| Formula | Method | Remark | Effective metal work function [eV] |
|---|---|---|---|
| a-HfSiO4 covered by Pt3Ti, with 4.5 interfacial O atoms per nm² | ML-r2SCAN | a learned potential made the glass; this method failed a lab check | 5.61 |